hexagonal HfMg6Ag (P-6m2)
functional: ML-r2SCAN
plasma energy: 3.65 eV

monoclinic Ga6Ru2In (C2/m)
functional: ML-r2SCAN
plasma energy: 3.34 eV

orthorhombic Ag3RuBr8 (Pmma)
functional: ML-r²SCAN+rVV10
plasma energy: 1.39 eV

orthorhombic NiPd8In3 (Fmmm)
functional: ML-r2SCAN
plasma energy: 4.38 eV

MgTi3N4 (Cmmm)
functional: ML-r2SCAN
plasma energy: 5.13 eV

orthorhombic Y4C2Se (Cmcm)
functional: ML-r2SCAN
plasma energy: 1.72 eV

monoclinic V6B2PdRu4 (Pm)
functional: ML-r2SCAN
plasma energy: 2.45 eV

tetragonal Ca2Ga4ZnSi3 (P-4m2)
functional: ML-r2SCAN
plasma energy: 5.39 eV